Read every value below as a machine-learned estimate of what the stated method would give, not as a calculation or measurement. Some random noise has been added.

The defect-pair binding energy for a pair of adjacent defects in single-layer WS<sub>2</sub> comprising a vacant S site and an adsorbed Cl atom (remark: all defects neutral), according to estimated HSE06, is 3.5 eV.
With exchange and correlation described by estimated HSE06, the association energy (energy released on pairing, with all species neutral) for a pair of adjacent defects in single-layer MoS<sub>2</sub> comprising a single Na atom replacing Mo and the Cr adatom is 6.7 eV.
When Si substituting for W and an empty S lattice site in adjacent positions in the single-layer WS<sub>2</sub> lattice is treated with estimated HSE06, the pair stabilization energy (energy saved by combining two neutral defects into a neutral complex) is 1.8 eV.
Estimated HSE06 puts the binding energy (positive if they attract) (between neutral defects) for Cr on Si's site next to interstitial vanadium in ZrSiO4 (I41/amd) at 5.1 eV.
Q: What is the estimated HSE06 binding energy E<sub>b</sub> for neutral defects (isolated defects minus complex) for a nearest-neighbor P<sub>O</sub>–Al<sub>i</sub> pair in orthorhombic Si<sub>2</sub>N<sub>2</sub>O (disilicon dinitride oxide) (Cmc2<sub>1</sub>)? A: 5.46 eV.
